- amorphous 71Al2O3·29La2O3: ML-r²SCAN (remark: a learned potential made the glass) total dielectric constant (electronic + ionic) 13.5